Surrogate-model predictions for possibly hypothetical materials

Pb₇Bi₄Se₁₃ (C2/m) / ML-r²SCAN+rVV10 / predicted energy band gap 0.68 eV
Pt2TiGa (Pc) / ML-r²SCAN / bulk modulus K 196 GPa
ordered Ba₀.₅Ca₀.₅ZrO₃ (R3), point defect As(Ca), growth conditions giving the lowest defect formation energy / ML-r²SCAN+rVV10 with HSE06 band edges (remark: further charges may be stable) / defect formation enthalpy with the Fermi energy at midgap 0.88 eV
MgS/GaAs0.75Sb0.25 on GaAs(001) / ML-HSE06 with spin–orbit coupling (remark: this method failed a lab check) / VBM of MgS relative to GaAs₀.₇₅Sb₀.₂₅ -2.49 eV
ordered Al₀.₅Ga₀.₅AgS₂ (P1) / ML-r²SCAN / modulus of elasticity in shear 19.5 GPa
Y2GeTe4 (R-3m) / ML-GW (G0W0 from r²SCAN) / predicted energy band gap 1.74 eV
Ir₂Si on a diamond (110) substrate / ML-r²SCAN with HSE06 band edges (remark: this method failed a lab check) / electron injection barrier 4.48 eV
Nb₅VW₂ (Cmc2₁), (010) surface plane / ML-GGA-PBEsol / surface energy 2.64 J m⁻²
LiInTe₂ (I4̄2d), (110) surface plane / ML-r²SCAN / ionization energy 5.81 eV
Sr₇Ta₇SnBi₈O₂₈F₁₉ (P2₁) / ML-r²SCAN+rVV10 / bulk modulus K 74 GPa
Ca6AsSe2Cl3 (C2/m) / ML-HSE / predicted energy band gap 0.00 eV
1L-α-In₂Se₃ (tetrahedral In down) in contact with CoSi₂ (110) / ML-r²SCAN+rVV10 with HSE06 band edges (remark: this method failed a lab check) / electron injection barrier 0.42 eV
HfSe₃ (001)/hexagonal BN (0001) interface / ML-r²SCAN+rVV10 with HSE06 band edges / VBM of HfSe₃ relative to BN 0.94 eV
MgTaNbO₆ (P1), Ta–Nb antisite pair, charge: 0 / ML-r²SCAN / site-exchange energy for two neighboring atoms -0.16 eV
RbBr (110)/KPrO₂ (101̄4) interface / ML-r²SCAN+rVV10 with HSE06 band edges (remark: 4f levels left out) / VBM of RbBr relative to KPrO₂ -1.39 eV
Eu₃Sc₂Mn₄ (Fd3̄m) / ML-GGA-PBEsol / intrinsic resistivity at 300 K 104 μΩ·cm